These calculated values have been blurred a little, so none is exact

According to approximate HSE06, N on the O sublattice in the first coordination shell of the H interstitial in bixbyite Y2O3 has a +3/0 charge-state transition energy above the VBM of 1.46 eV. At the approximate HSE06 level, N on the C sublattice and an interstitial H atom on neighbouring sites in 3C-SiC (F-43m) shows a thermodynamic charge transition level (+2/0) from the valence band of 1.38 eV. According to approximate HSE06, Si substituting for Al paired with the Ti_Al substitutional defect at nearest-neighbour distance in wurtzite AlN has a +2/+1 ionization level above the VBM of 2.44 eV. At the approximate HSE06 level, the Si_Sb substitutional defect immediately neighbouring the Ga monovacancy in zinc-blende GaSb (remark: Si_Sb–v_Ga can rearrange into a lower defect) shows a E(-2/-3) − E_VBM of 0.97 eV. According to approximate HSE06, F at a S site paired with a vacant S site in bulk 2H-MoS2 (remark: F_S–v_S(+1) has its parts in two layers) has a transition level above valence band (+1/0) of 0.36 eV. At the approximate HSE06 level, the first-neighbour pair formed by F on the O sublattice and the Sc-on-Hf substitution in polar orthorhombic HfO2 shows a E(+1/0) − E_VBM of -0.14 eV. At the approximate HSE06 level, As on Ge's site next to a vacancy of Ge in germanium shows a 0/-1 level relative to the VBM of -0.04 eV. According to approximate HSE06, a single F interstitial and substitutional Al on the Si site on neighbouring sites in α-quartz SiO2 (remark: Al_Si–F_i(0) can rearrange into a lower defect; Al_Si–F_i can rearrange into a lower defect) has a +1/0 level, VBM-referenced of -0.17 eV. At the approximate HSE06 level, P substituting for Te paired with substitutional As on the Te site at nearest-neighbour distance in zinc-blende CdTe (remark: a lower state of As_Te–P_Te(+1) may be missing) shows a +2/+1 level relative to the VBM of 0.18 eV. At the approximate HSE06 level, F on O's site next to Nb on Ti's site in rutile TiO2 (P42/mnm) (remark: sensitive to the host's soft mode) shows a thermodynamic charge transition level (+1/0) from the valence band of 3.7 eV. According to approximate HSE06, a H interstitial beside O replacing a Se atom in 2H-WSe2 has a position of the 0/-1 level above the VBM of 1.56 eV. At the approximate HSE06 level, an Y_Zr substitution in monoclinic ZrO2 shows a ε(0/-1) above the valence band maximum of 1.35 eV.